ML-HSE06 on a learned potential's paths gives cesium diffusing interstitially in cesium mercury chloride (CsHg₅Cl₁₁) in C2/m (ion charge: 1, path: the easiest) a migration barrier of 0.5 eV.

ML-r2SCAN on a learned potential's paths gives V_{Rb} migration in Rb₃Ge₆P₈ in P4₃2₁2 (ion charge: 2, path: the easiest) a migration barrier of 0.5 eV.

ML-r2SCAN+U on a learned potential's paths gives V_{O} migration in indium oxide (In₃O₄) in Fd3̄m (path: the easiest) a migration barrier of 1.2 eV.

ML-HSE06 on a learned potential's paths predicts that oxygen diffusing interstitially in lanthanum gallium oxide in Pnma (ion charge: -2, path: the easiest) has a migration barrier of 0.4 eV.

ML-HSE06 on a learned potential's paths predicts that V_{Sn} migration in tin molybdenum oxide (Sn₂Mo₃O₈) in P6₃mc (ion charge: 2, path: the easiest) has a migration barrier of 1.1 eV.

ML-r2SCAN on a learned potential's paths gives copper diffusing interstitially in intermetallic Cu₇Pd in Fm3̄m (path: the easiest) a migration barrier of 0.1 eV.

ML-r2SCAN on a learned potential's paths predicts that V_{O} migration in calcium titanium oxide (Ca₃Ti₂O₇) in I4/mmm (ion charge: -2, path: the easiest) has a migration barrier of 0.6 eV.

ML-r2SCAN on a learned potential's paths predicts that O migration by the vacancy mechanism in MgBe7O8 in F-43m (charge: -2, path: the easiest) has a migration barrier of 1.9 eV.

ML-HSE06 on a learned potential's paths predicts that beryllium diffusing interstitially in BeSeO₃ in Pnma (ion charge: 2, path: the easiest) has a migration barrier of 0.6 eV.

ML-r2SCAN on a learned potential's paths gives V_{Au} migration in intermetallic PdAg₂Au in P4/mmm (path: the easiest) a migration barrier of 1.1 eV.

ML-HSE06 on a learned potential's paths gives O migration by the vacancy mechanism in Ag25Bi3O18 in P-3 (charge: 2, path: the easiest) a migration barrier of 0.8 eV.

ML-r2SCAN+rVV10 on a learned potential's paths gives V_{S} migration in iron protactinium sulfide (FePa₂S₆) in P2₁/c (ion charge: -2, path: the easiest) a migration barrier of 0.7 eV.

ML-r2SCAN on a learned potential's paths predicts that V_{Fe} migration in intermetallic Fe₃PdAl₄ in P2/m (path: the easiest) has a migration barrier of 1.3 eV.

ML-r2SCAN on a learned potential's paths predicts that V_{Ni} migration in intermetallic Ba₂NiPd in R3m (path: the easiest) has a migration barrier of 1.1 eV.

ML-HSE06 on a learned potential's paths predicts that V_{Ni} migration in wolframite nickel tungsten oxide (ion charge: 2, path: the easiest) has a migration barrier of 1.8 eV.

ML-r2SCAN on a learned potential's paths predicts that V_{Pd} migration in intermetallic Pd₄AgCd in C2/m (path: the easiest) has a migration barrier of 1.0 eV.

ML-HSE06 on a learned potential's paths gives V_{Ba} migration in barium lead thorium oxide (Ba₃Pb₂ThO₉) in P3̄m1 (ion charge: 2, path: the easiest) a migration barrier of 2.6 eV.

ML-HSE06 on a learned potential's paths predicts that lithium diffusing interstitially in NaLi₂PaNb₂O₉ in R3 (ion charge: 1, path: the easiest) has a migration barrier of 0.6 eV.

ML-HSE06 on a learned potential's paths gives V_{Fe} migration in diiron trisulfide in R3̄c (ion charge: 3, path: the easiest) a migration barrier of 1.0 eV.

ML-HSE06 on a learned potential's paths gives O migration by the vacancy mechanism in ZnSc2SnO6 in R3 (charge: -2, path: the easiest) a migration barrier of 0.9 eV.

ML-r2SCAN+rVV10 on a learned potential's paths gives V_{Ba} migration in barium erbium sulfide (BaEr₂S₄) in Pnma (ion charge: 2, path: the easiest) a migration barrier of 1.1 eV.

ML-r2SCAN on a learned potential's paths gives V_{Ca} migration in strontium calcium sulfide (Sr₂CaS₃) in Pnma (ion charge: 2, path: the easiest) a migration barrier of 2.0 eV.

ML-r2SCAN on a learned potential's paths predicts that barium diffusing interstitially in barium cobalt germanide (Ba₃CoGe₂) in Pnma (path: the easiest) has a migration barrier of 0.3 eV.

ML-HSE06 on a learned potential's paths gives V_{Pa} migration in rubidium chromium protactinium oxide (RbCr₂PaO₈) in C2/m (ion charge: 1, path: the easiest) a migration barrier of 2.2 eV.